Compound	Space group	Functional	Result
Y4AlSi4	C2/m	ML-r²SCAN	Drude plasma energy ħΩ_p 2.88 eV
La-Ni-Rh-Sn compound La2Ni3RhSn4	P-4m2	ML-r²SCAN	Drude plasma energy ħΩ_p 3.89 eV
Sc-Pd-Ag compound ScPd6Ag5	Immm	ML-r²SCAN	Drude plasma energy ħΩ_p 4.75 eV
LaMg7Cu2B16Pd14	Fmmm	ML-r²SCAN	Drude plasma energy ħΩ_p 3.15 eV
NiPt2Sn3	Pm	ML-r²SCAN	Drude plasma energy ħΩ_p 5.64 eV
Co2Ni3Hg12Au8	Im-3m	ML-r²SCAN	unscreened plasma frequency ωp from the r²SCAN functional 4.07 eV
V2FeCo3	Cmmm	ML-r²SCAN	Drude plasma energy ħΩ_p 3.61 eV
Zn-Ga-Pt compound Zn3Ga7Pt4	P63/mmc	ML-r²SCAN	Drude plasma energy ħΩ_p 5.06 eV
Cr2Co2Ir5Ru2Rh5	P4/mmm	ML-r²SCAN	Drude plasma energy ħΩ_p 5.19 eV
Pt-Cu-Al compound Pt3CuAl	Cmcm	ML-r²SCAN	Drude plasma energy ħΩ_p 5.63 eV
Ti-V-Co compound Ti5VCo4	P4/mmm	ML-r²SCAN	Drude plasma energy ħΩ_p 3.21 eV
MgCu2-type BaPt2	-	ML-r²SCAN	Drude plasma energy ħΩ_p 3.53 eV
Ba-Sr-Pt compound BaSr2Pt4	P3m1	ML-r²SCAN	Drude plasma energy ħΩ_p 2.35 eV
Sc3Al4ZnGa2Tc	R3m	ML-r²SCAN	Drude plasma energy ħΩ_p 2.77 eV
ZrSc6Cu3Si3Pt3	P3m1	ML-r²SCAN	Drude plasma energy ħΩ_p 2.33 eV
Co2Ru	Cmcm	ML-r²SCAN	Drude plasma energy ħΩ_p 4.62 eV
Y-Ag-Zn compound Y2Ag5Zn5	Pmmm	ML-r²SCAN	Drude plasma energy ħΩ_p 5.28 eV
Ga4Fe15CoCuRh	R3	ML-r²SCAN	Drude plasma energy ħΩ_p 4.34 eV
Y-Ir-Cu compound Y3Ir7Cu2	R-3m	ML-r²SCAN	Drude plasma energy ħΩ_p 2.52 eV
Sr4SnN2	I-42d	ML-r2SCAN+rVV10	Drude plasma energy ħΩ_p 1.55 eV
ErUCoReIrRh	P4/mmm	ML-r²SCAN	Drude plasma energy ħΩ_p 3.42 eV
Rh-Pt-Sn compound RhPt8Sn2	C2/m	ML-r²SCAN	Drude plasma energy ħΩ_p 3.29 eV
Ca-Mg-Co compound CaMg2Co4	I4/mmm	ML-r²SCAN	Drude plasma energy ħΩ_p 3.73 eV
YPd5Si	Pmmm	ML-r2SCAN, from the Fermi surface	average Drude plasma frequency 3.93 eV
Tc7CN2	P-6m2	ML-r2SCAN, from the Fermi surface	average Drude plasma frequency 5.12 eV
Sc8In11Fe4Pt4	I422	ML-r²SCAN	Drude plasma energy ħΩ_p 1.98 eV
Mn2Ti3N5	Immm	ML-r²SCAN	Drude plasma energy ħΩ_p 3.37 eV
cobalt rhodium germanide (CoRh2Ge4)	C2/m	ML-r²SCAN	Drude plasma energy ħΩ_p 3.69 eV
Y-Ni-Re compound Y4NiRe3	Pmm2	ML-r²SCAN	Drude plasma energy ħΩ_p 2.73 eV
Sr-Ir-Zn compound Sr4Ir2Zn3	C2/m	ML-r²SCAN	Drude plasma energy ħΩ_p 2.80 eV
tantalum molybdenum antimonide (Ta2MoSb)	Ama2	ML-r²SCAN	Drude plasma energy ħΩ_p 3.74 eV
La4C2F5	Cmcm	ML-r²SCAN	Drude plasma energy ħΩ_p 1.93 eV